ML estimates for possibly hypothetical materials.

With ML-r2SCAN+rVV10, we obtain for non-crystalline Hf$_{0.58}$Al$_{0.27}$Mg$_{0.15}$O$_{1.063}$N$_{0.434}$ (remark: a learned potential made the glass) a mass density of 7.58 g/cm^3.